Rough figures, taken from calculations and perturbed at random.

For a nearest-neighbor Ga_Si–Hᵢ pair in zinc-blende SiGe (No. 216, ordered arrangement of the alloy atoms), we find the approximate HSE binding energy of the complex (neutral pair from neutral constituents, isolated defects minus complex) to be 1.56 eV.
Evaluating the binding energy of the complex (neutral pair from neutral constituents, isolated defects minus complex) for a nearest-neighbor Sn_Si–Vac_Si pair in α-quartz SiO₂ (remark: Sn_Si–v_Si(0) may not be converged; Sn_Si–v_Si can rearrange into a lower defect) with approximate HSE gives about 1.45 eV.
Based on approximate HSE, the binding energy of the complex (neutral pair from neutral constituents, isolated defects minus complex) for a nearest-neighbor N_C–N_C pair in C (No. 227) is estimated at about 4.39 eV.
The approximate HSE functional places the binding energy of the complex (neutral pair from neutral constituents, isolated defects minus complex) for a nearest-neighbor Hf_Si–N_O pair in α-quartz SiO₂ (No. 154) at 0.07 eV.
Property: binding energy of the complex (neutral pair from neutral constituents, isolated defects minus complex); system: a nearest-neighbor Si_Sb–Vac_Ga pair in zinc-blende GaSb (remark: Si_Sb–v_Ga can rearrange into a lower defect); approximate HSE value: about -0.33 eV.
In the approximate HSE description of a nearest-neighbor Nb_Zr–Hᵢ pair in monoclinic ZrO₂ (No. 14), the binding energy of the complex (neutral pair from neutral constituents, isolated defects minus complex) is 1.4 eV.
The approximate HSE number for the binding energy of the complex (neutral pair from neutral constituents, isolated defects minus complex) of a nearest-neighbor Hf_La–Si_La pair in hexagonal La₂O₃ (No. 164) (remark: the host may rearrange around Hf_La–Si_La(0); a level of Hf_La(0) may be missing) is 0.73 eV.
The binding energy of the complex (neutral pair from neutral constituents, isolated defects minus complex) that approximate HSE assigns to a nearest-neighbor Ge_Si–Hᵢ pair in c-Si is about 0.07 eV.
When a nearest-neighbor Si_Hf–Si_Hf pair in polar orthorhombic HfO₂ (No. 29) is treated with approximate HSE, the binding energy of the complex (neutral pair from neutral constituents, isolated defects minus complex) is about 0.91 eV.
Here the binding energy of the complex (neutral pair from neutral constituents, isolated defects minus complex) for a nearest-neighbor Zr_Sc–Vac_O pair in cubic Sc₂O₃ (No. 206) is given by approximate HSE as 0.5 eV.
The binding energy of the complex (neutral pair from neutral constituents, isolated defects minus complex) that approximate HSE assigns to a nearest-neighbor C_O–C_O pair in bixbyite In₂O₃ (remark: a level of C_O–C_O may be missing) is 4.80 eV.
We report the approximate HSE binding energy of the complex (neutral pair from neutral constituents, isolated defects minus complex) for a nearest-neighbor Al_Ga–Zn_Ga pair in β-Ga₂O₃ (No. 12) as 0.0 eV.
